Values estimated by a neural network for known or invented materials (not simulated directly).

With ML-DFT-r2SCAN, we obtain for Y₂MnHfS₆ (yttrium manganese hafnium sulfide) (P2₁/c) (evaluated at temperature T = 300 K) a percentage contribution of four-phonon processes to the scattering of heat-carrying phonons of 11.5. With ML-r2SCAN+rVV10, we obtain for CaMg₂P₂ (calcium magnesium phosphide) (P3̄m1) (evaluated at temperature T = 300 K) a percentage contribution of four-phonon processes to the scattering of heat-carrying phonons of 5.9. Calculations on Ba(O2)Cl (P-4m2) (at 300 K) with ML-DFT-r2SCAN yield a percentage contribution of four-phonon processes to the scattering of heat-carrying phonons of 12.3. With ML-DFT-r2SCAN, we obtain for Ba3MgSc2Al2O10 (Imma) (at 300 K) a percentage contribution of four-phonon processes to the scattering of heat-carrying phonons of 9.2. With ML-DFT-r2SCAN, we obtain for CaTi(BO₃)₂ (R3̄) (evaluated at temperature T = 300 K) a percentage contribution of four-phonon processes to the scattering of heat-carrying phonons of 5.30. Calculations on PbO (lead oxide) (Pmn2₁) (evaluated at temperature T = 300 K) with ML-r2SCAN+rVV10 yield a percentage contribution of four-phonon processes to the scattering of heat-carrying phonons of 13.1. With ML-r2SCAN+rVV10, we obtain for Li₂Ca₂YScTe₆ (P2/c) (evaluated at temperature T = 300 K) a percentage contribution of four-phonon processes to the scattering of heat-carrying phonons of 10.8. Calculations on NdAlO₃ (neodymium aluminum oxide) (Pnma) (evaluated at temperature T = 300 K) with ML-DFT-r2SCAN yield a percentage contribution of four-phonon processes to the scattering of heat-carrying phonons of 5.31. Calculations on FrZn₂(BO₃)Cl₂ (P3m1) (evaluated at temperature T = 300 K) with ML-DFT-r2SCAN yield a percentage contribution of four-phonon processes to the scattering of heat-carrying phonons of 31.6. With ML-DFT-r2SCAN, we obtain for CuBi₆SeO₁₃ (P6₃/mmc) (evaluated at temperature T = 300 K) a percentage contribution of four-phonon processes to the scattering of heat-carrying phonons of 12.5. With ML-DFT-r2SCAN, we obtain for YCoGeO₅ (Pbam) (evaluated at temperature T = 300 K) a percentage contribution of four-phonon processes to the scattering of heat-carrying phonons of 2.91. Calculations on K₂Ba₅Nb₈O₂₆ (potassium barium niobium oxide) (Immm) (evaluated at temperature T = 300 K) with ML-DFT-r2SCAN yield a percentage contribution of four-phonon processes to the scattering of heat-carrying phonons of 10.7. Calculations on Sr3SeTe2 (P-3m1) (at 300 K) with ML-r2SCAN+rVV10 yield a percentage contribution of four-phonon processes to the scattering of heat-carrying phonons of 13.9. With ML-r2SCAN+rVV10, we obtain for Sr₂AlGeP (P2₁/m) (evaluated at temperature T = 300 K) a percentage contribution of four-phonon processes to the scattering of heat-carrying phonons of 9.0. Calculations on Y3IrO6 (P21/c) (at 300 K) with ML-DFT-r2SCAN yield a percentage contribution of four-phonon processes to the scattering of heat-carrying phonons of 10.3. Calculations on BaHfSe3 (Pnma) (at 300 K) with ML-DFT-r2SCAN yield a percentage contribution of four-phonon processes to the scattering of heat-carrying phonons of 10.0. Calculations on NaLaTe₂ (sodium lanthanum telluride) (R3̄m) (evaluated at temperature T = 300 K) with ML-DFT-r2SCAN yield a percentage contribution of four-phonon processes to the scattering of heat-carrying phonons of 13.4. Calculations on Au2ScLaO4 (P-3m1) (at 300 K) with ML-DFT-r2SCAN yield a percentage contribution of four-phonon processes to the scattering of heat-carrying phonons of 14.8. With ML-DFT-r2SCAN, we obtain for BaSiV₂O₈ (P3̄) (evaluated at temperature T = 300 K) a percentage contribution of four-phonon processes to the scattering of heat-carrying phonons of 12.9. Calculations on ScMn2O5 (Pbam) (at 300 K) with ML-r2SCAN+U yield a percentage contribution of four-phonon processes to the scattering of heat-carrying phonons of 7.8. With ML-DFT-r2SCAN, we obtain for SrAl₂Se₄ (strontium aluminum selenide) (I4̄) (evaluated at temperature T = 300 K) a percentage contribution of four-phonon processes to the scattering of heat-carrying phonons of 11.5. With ML-r2SCAN+rVV10, we obtain for RbYMnSe₃ (rubidium yttrium manganese selenide) (Cmcm) (evaluated at temperature T = 300 K) a percentage contribution of four-phonon processes to the scattering of heat-carrying phonons of 15.1. With ML-r2SCAN+U, we obtain for Cu₃(BO₃)F₃ (P6₃/m) (evaluated at temperature T = 300 K) a percentage contribution of four-phonon processes to the scattering of heat-carrying phonons of 23.3. Calculations on Ca₅MnSi₆O₁₈ (P1̄) (evaluated at temperature T = 300 K) with ML-r2SCAN+U yield a percentage contribution of four-phonon processes to the scattering of heat-carrying phonons of 10.9.